Surrogate-model predictions

According to surrogate r2SCAN+rVV10, RuO2 (100) [P42/mnm] deposited on Mo (110) [Im-3m] has a work of separation of 4.8 J m-2.